Every entry in this file is a machine-learned estimate of what the listed functional would return, not a calculated or measured result. Some random noise has been added.

Our estimated HSE06 estimate of the neutral binding energy (referenced to the two isolated neutral defects, positive if pairing is favoured) for the nearest-neighbour pair of substitutional P on the Ce site and Al at an interstitial site in fluorite CeO2 is about 3.86 eV.
For a system consisting of monolayer MoS2 with the S monovacancy sitting right next to Sr at a site normally held by Mo (remark: all defects neutral), the estimated HSE06 binding energy is about 2.93 eV.
Applied to one Mg atom in place of a host Zr atom and an interstitial O atom in adjacent positions in the ZrO2 lattice, estimated HSE06 gives the binding energy (separated minus paired, all defects neutral) as about 0.93 eV.
We report the estimated HSE06 neutral binding energy (referenced to the two isolated neutral defects, positive if pairing is favoured) for a defect pair in monolayer MoTe2 with an adsorbed Li atom next to N at a site normally held by Mo as 2.2 eV.
Result for Ca(001) in contact with ReB2(11-20) (rhenium diboride structure) across an interface containing S at an areal density of 9.8 nm^-2 (remark: not checked against measurements), estimated r2SCAN level, relaxed film-substrate work of separation: 0.0 J/m².
Question: For Ge (Fd-3m) containing one Ru atom in an interstitial position and vanadium at a site normally held by Ge as nearest neighbours, what is the neutral binding energy (referenced to the two isolated neutral defects, positive if pairing is favoured) in estimated HSE06? Answer: 1.7 eV.
As for Zn at a site normally held by Si at the boundary between Si(110) and a film of Al (fcc) (remark: an idealized interface), the dopant segregation energy (best interface site relative to the semiconductor interior, negative if the interface is preferred) with estimated r2SCAN comes out at -1.71 eV.
If you need the interfacial segregation energy (energy at the preferred interface site, taking the semiconductor interior as zero) for an interface between amorphous Ga0.7La0.3O1.5 and Si(001) containing substitutional In on the Si site (remark: an idealized interface; a learned potential made the glass), estimated r2SCAN gives 0.0 eV.
The short answer is that the estimated HSE06 binding energy of the added interstitial for an interstitial F atom added to a vacant site bordered by one C in substitutional positions in Ge (Fd-3m) (remark: all defects neutral) is about 2.3 eV.
Using estimated r2SCAN, we find that the relaxed film-substrate work of separation for W2C(101) (ζ-Fe2N structure) coated with RuAl(110), with 5.9 O atoms per square nanometre at the boundary (remark: not checked against measurements) is about 1.9 J/m2.
Estimated HSE06 predicts the pair binding strength (energy by which the neutral pair lies below its separate neutral constituents) for interstitial Cu and Sr occupying one Ge site in adjacent positions in the Ge (Fd-3m) lattice to be 1.9 eV.
Modelling P at a site normally held by Si at an interface site in the alpha-FeSi2 (tetragonal)/SiGe(001) stack (remark: an idealized interface) with estimated r2SCAN, one finds that the interfacial dopant segregation energy is about -0.71 eV.
For reference, the estimated r2SCAN film-substrate work of separation (including relaxation, with the impurity remaining on the surface where it is more stable) for Mo(110) on LaScO3(001) (orthorhombic perovskite structure) with H at a dose of 9.7e14 cm^-2 trapped beneath the film (remark: not checked against measurements) is 0.8 J/m².
With the estimated r2SCAN+rVV10 functional, the relaxed work of separation (impurity left on the energetically preferred surface) for a layer of In(101) on a substrate of Ta-ended TaN(0001) (tungsten carbide structure) with 10.5 S atoms per square nanometre sandwiched between them (remark: this method has passed no lab check, and failed one on pairs that react) works out to 0.3 J/m².
For reference, the estimated HSE06 complex binding energy (sum of the two neutral formation energies minus that of the neutral pair) for the first-neighbour pair formed by Br on the O sublattice and substitutional Ca on the Be site in wurtzite BeO is -0.01 eV.
If estimated HSE06 is used for an interstitial H atom held at a complex of one vacancy and three Bi on adjoining lattice sites in Si (Fd-3m), the resulting incremental binding energy (separate cluster and interstitial minus the combined complex, all neutral) is 2.48 eV.
For a defect pair in WS2 (P63/mmc) with the Si-on-W substitution next to one O atom in place of a host S atom, the binding energy (energy released when two neutral defects form a neutral pair) expected from estimated HSE06 is 0.38 eV.
